Calculated results with some random noise added

## monoclinic hafnia, complex formed by Li at an interstitial site and a Si-for-Hf substitution
approximate DFT-HSE06 results
(+/-) CTL above the VBM: 4.47 eV